Compound  Space group  Case  Method  Remark  Result
bilayer NbTe4I  -  -  ML-r²SCAN+rVV10  this method failed a lab check  ideal work of separation 0.284 J/m²
Mn4ScB4 (2 0 1) surface  C2/m  -  ML-DFT (r2SCAN)  -  E_vac − EF 4.07 eV
TiTl2O3  P21  O-site vacancy (VO), under the most favorable growth conditions for the defect  ML-r²SCAN with HSE06 band edges  further charges may be stable  defect formation energy with EF halfway between the VBM and CBM 1.43 eV
LiVO8I2  P21/c  -  ML-DFT (r2SCAN)  -  hole effective mass mh* 5.6 m_0
lutetium boron tantalum oxide glass (B/(Lu+B+Ta) = 0.37, Ta/(Lu+B+Ta) = 0.21)  -  -  ML-r²SCAN+rVV10  a learned potential made the glass  per-atom formation energy -3.20 eV atom⁻¹
amorphous Sn63Mg15Zn12In10 oxide  -  -  ML-r²SCAN+rVV10  a learned potential made the glass  per-atom formation energy -1.88 eV atom⁻¹
RbTaGe5W6Se4S15  P-6  -  ML-hybrid DFT (HSE06)  -  estimated band gap Eg 1.91 eV
Co2Si deposited on Si(111), with Zr segregated at the interface  -  -  ML-r²SCAN with HSE06 band edges  this method failed a lab check  Schottky barrier Φn 0.36 eV
GaYCa2O5  Cmc21  -  ML-r²SCAN+U  -  hole effective mass mh* 2.98 m_0
In2SrP2  P63/mmc  -  ML-DFT (r2SCAN)  -  bulk modulus 57 GPa
Be2TeS  I-42d  N incorporated on the Te sublattice (NTe)  ML-hybrid DFT (HSE06)  further charges may be stable  (-1/0) level relative to the valence band maximum 0.13 eV
YPr2Na3O6  C2/c  -  ML-r²SCAN+rVV10  -  enthalpy of formation -2.93 eV atom⁻¹
LaCsSe2  P2/m  -  ML-hybrid DFT (HSE06)  -  estimated band gap Eg 2.77 eV
CaGaScSe4  P4/nbm  -  ML-hybrid DFT (HSE06)  -  optical dielectric constant 6.85
Pd4Ag3Al9  Pc  -  ML-DFT (r2SCAN)  -  estimated band gap Eg 0.00 eV
W3MnLi4O12  P2  -  ML-r²SCAN+U  -  hole effective mass mh* 13.1 m_0
CsS4  Pbcm  -  ML-r²SCAN+rVV10  -  estimated band gap Eg 1.62 eV
ML ZrSe3 supported on Cu(110)  -  -  ML-r²SCAN+rVV10  -  rigid work of separation 1.60 J/m²
KHf2N3  Cmc21  -  ML-DD-RSH-CAM with spin-orbit coupling  -  estimated band gap Eg 3.78 eV
a-Tm2Hf2O7/InGaSb2 insulator-semiconductor interface  -  -  ML-r²SCAN with hybrid band edges  a learned potential made the glass; this method failed a lab check; 4f levels left out  electron injection barrier 2.99 eV
Pm-3m HfRu(110) on P42/mnm TiO2(100)  -  -  ML-r²SCAN+rVV10  this method failed a lab check  work of separation W_sep 2.47 J/m²
Pd2MnV3C  Fd-3m  -  ML-DFT (PBEsol)  -  ρ(300 K) 134 μΩ·cm
Ni3Ge deposited on 6H-SiC(000-1)  -  -  ML-r²SCAN with HSE06 band edges  this method failed a lab check  Schottky barrier Φn 0.94 eV
Au2Mn2CaK8O12  Ibca  -  ML-DFT (r2SCAN)  -  optical dielectric constant 3.70